Properties predicted by machine learning (not first-principles results).

Q: What does ML-r2SCAN+rVV10 on a learned potential's paths give for F vacancy migration in Eu4F6O (space group P63mc) (ion charge: -1, path: the easiest)?
A: The migration barrier is 0.8 eV.

Task: estimate the ML-r2SCAN+rVV10 result for Bi2TeSe2 (2L) (remark: this method failed a lab check).
Answer: work of separation 0.29 J/m²

Q: What does ML-r2SCAN meta-GGA give for CsH8LaN4 (space group P-1)?
A: The hole mass is 6 m_e.

Task: estimate the ML-r2SCAN+rVV10 result for TaN-terminated TaN(10−11) (tungsten carbide type) covered by AgMg(110) (remark: this method failed a lab check).
Answer: work of separation 2.1 J/m²

Q: What does ML-r2SCAN+rVV10 give for bilayer HfAgP2Se6 (remark: this method failed a lab check)?
A: The work of separation is 0.26 J/m².

Q: What does ML-r2SCAN+U give for barium praseodymium nickel oxide (BaPrNiO4) (space group C2/m) (remark: 4f levels left out)?
A: The predicted band gap is 0.3 eV.

Q: What does ML-HSE06+SOC give for the InxGa1−xAs (x = 0.0625)–AlxGa1−xAs (x = 0.25) heterointerface, pseudomorphic on In0.4375Ga0.5625P(001) (remark: this method failed a lab check)?
A: The electron barrier from the first layer into the second is 0.3 eV.

Q: What does ML-r2SCAN+rVV10 with HSE06 band edges give for the CsPbCl3(100)/AlGaAs2(001) [zincblende (100)] interface?
A: The valence offset (film less substrate) is -0.4 eV.

Q: What does ML-HSE06 hybrid DFT give for Cs2GeS2Se (space group Cmc21)?
A: The predicted band gap is 3.1 eV.

Task: estimate the ML-r2SCAN meta-GGA result for BaLaMg9Ag13 intermetallic (space group Amm2).
Answer: formation energy -0.2 eV per atom

Task: estimate the ML-r2SCAN meta-GGA result for a-SrAlOxNy (Sr:Al = 52:48, O:N = 73:27) (remark: a learned potential made the glass).
Answer: formation energy -2.5 eV/atom

Q: What does ML-r2SCAN+rVV10 with HSE06 band edges give for the InS(101)/Bi2MoO6(100) interface?
A: The valence offset (film less substrate) is 2.0 eV.